Zn3WN4 (space group Pmn21), (110) surface, from the bulk band edges / ML-DFT-HSE06 / ionization energy 6.13 eV
ZnO2 (space group I4/mmm), (001) surface, from the bulk band edges / ML-DFT-HSE06 / ionization energy 6.54 eV
CaGa2O(BO3)2 (space group R32), (01-15) surface, from the bulk band edges / ML-DFT-r2SCAN / ionization energy 7.41 eV
PuSc3PaZn3O12 (space group P42/m), (100) surface, from the bulk band edges / ML-DFT-HSE06 / ionization energy 6.53 eV
cubic MgSb2S4(100) surface (space group Fd-3m, cubic), from the bulk band edges / ML-DFT-HSE06 / ionization energy 5.58 eV
rhombohedral BaAl2O(BO3)2(01-12) surface (space group R32, rhombohedral), from the bulk band edges / ML-DFT-r2SCAN / ionization energy 6.76 eV
Pb2ZrSiO6 (space group P4mm), (103) surface, from the bulk band edges / ML-DFT-r2SCAN / ionization energy 5.84 eV
FeVO4 (space group Pnma), (010) surface, from the bulk band edges / ML-r2SCAN+U / ionization energy 8.28 eV
Ba4Zr3O10 (space group I4/mmm), (114) surface, from the bulk band edges / ML-DFT-r2SCAN / ionization energy 4.51 eV
orthorhombic SrYCuSe3(130) surface (space group Cmcm, orthorhombic), from the bulk band edges / ML-r2SCAN+rVV10 / ionization energy 4.26 eV
orthorhombic Ba2In5As5(011) surface (space group Pnma, orthorhombic), from the bulk band edges / ML-DFT-HSE06 / ionization energy 3.45 eV
trigonal FrKNaSb(0001) surface (space group P-3m1, trigonal), from the bulk band edges / ML-DFT-HSE06 / ionization energy 2.07 eV
orthorhombic ZnAl2GeSb4(201) surface (space group P2221, orthorhombic), from the bulk band edges / ML-r2SCAN+rVV10 / ionization energy 4.70 eV
orthorhombic Cu2BeSiTe2Se2(010) surface (space group Fmm2, orthorhombic), from the bulk band edges / ML-DFT-r2SCAN / ionization energy 4.87 eV
CsNiBr3 (space group P63/mmc), (11-20) surface, from the bulk band edges / ML-DFT-HSE06 / ionization energy 6.92 eV
tetragonal AgZn2AlS4(110) surface (space group I-42m, tetragonal), from the bulk band edges / ML-DFT-r2SCAN / ionization energy 6.28 eV